Machine-learning estimates for real and hypothetical materials (not calculations).

Within ML-r2SCAN meta-GGA, the lithium barium rhodium oxide LiBa3RhO6 in C2/c, no. 15 is found to have an average phonon frequency of 272 cm^-1. the strontium selenide Sr32Se31 in P-3m1, no. 164 was studied in ML-r2SCAN meta-GGA, where its average phonon frequency equals 116 cm^-1.